formula & space group & case & functional & remark & result \\
\hline
amorphous Sn64In25Hf11 oxide & - & - & ML-r2SCAN+rVV10 & a learned potential made the glass & ΔE_f -1.98 eV/atom \\
Sr3Y2O6 & I4/mmm & (001) surface, from the bulk band edges & ML-r²SCAN & - & ionization potential 4.62 eV \\
V(110)/ZnO(11−20) stack & - & - & ML-r2SCAN+rVV10 with HSE06 band edges & - & φ_Bn -0.31 eV \\
Be1 Mn2 O8 & Fddd & - & ML-r2SCAN+rVV10 & - & hole effective mass 4.1 m_0 \\
Cd dissolved in Au at 800 K & - & - & ML-r²SCAN & - & ΔG_seg at grain boundaries -0.22 eV \\
Hf4GaGe7 & I-4m2 & - & ML-r²SCAN & - & plasma frequency 3.02 eV \\
Zn3Be2O5 & P21 & - & ML-r²SCAN & - & predicted bandgap 2.81 eV \\
a-Hf-La-O-N (cation ratio Hf:La = 60:40, N/(N+O) = 0.26) & - & - & ML-r2SCAN+rVV10 & a learned potential made the glass & Young's modulus (Y) 112 GPa \\
GaSb/In0.6875Ga0.3125As on ZnSe(001) & - & - & ML-HSE06 + SOC & this method failed a lab check & electron barrier from GaSb into In0.6875Ga0.3125As -0.69 eV \\
a-La-Y-B-Mg-O-N (cation ratio La:Y:B:Mg = 48:23:16:13, N/(N+O) = 0.18) & - & - & ML-r2SCAN+rVV10 & a learned potential made the glass & ΔE_f -3.09 eV/atom \\
MnV2O7 & Pa-3 & - & ML-HSE06 & - & electronic part of the relative permittivity (ε_el) 4.62 \\
Ba1 F1 Hg1 P1 & P4/nmm & neutral vacant phosphorus site, P-rich growth conditions & ML-r²SCAN & - & formation energy 1.38 eV \\
a-Nb0.45Hf0.33Ga0.18Si0.04Ox & - & - & ML-r²SCAN & a learned potential made the glass & static relative permittivity 17.3 \\
amorphous Ag38Ge6Al56 & - & - & ML-r²SCAN & a learned potential made the glass & static relative permittivity 16.3 \\
Dy3PdAl3Si2 & P-62m & - & ML-r2SCAN+rVV10 & - & formation energy from the elements -0.87 eV/atom \\
YTaO4 & C2/c & Zr on Y's site & ML-HSE06 & further charges may be stable & acceptor level (0/-) above E_v 5.40 eV \\